Estimated by a model fitted to DFT

ferroelectric orthorhombic HfO2, Y-F pair (Y_{Hf}–F_{i}) | surrogate DFT-HSE06 (remark: shallow levels aren't counted) | (-/0) charge transition level above the VBM: 1.18 eV